Estimates, from a fitted model

Table. ML-estimated electron work function [eV].
MnBaSeF = 3.52
TiS1.84O0.16 = 5.78
CaMnSeF = 3.74
La0.8Ce0.2Bi2.04Ni0.84 = 3.95
Si0.95P0.05 = 4.85
Ba0.43Sr0.57TiO3 (Pm-3m) = 4.28
HoPS4 = 5.17
Te2Pb = 4.86
Zn1.02Sn0.98N2 = 4.87
SnB2Te4 = 4.73
Cs2SeI6 = 5.05
CsN8 (P6222, #180) = 4.17
Co0.78Pd0.22Sb3 = 4.67
Pr0.8La0.2B6.2 = 2.73
La0.6Sm0.4 = 2.97
Ca1.6La0.4C2.931 = 2.86
Pt0.8Sm0.2B6.09 = 4.87
CsPbIr = 1.85
LaSeBr = 4.31
Zr0.94Ti0.06Se0.9 = 3.81
Bi2Se2S = 5.32
Ge2Ru = 4.83
P0.99Te0.01 (Cmce, #64) = 4.26
Co2O = 4.59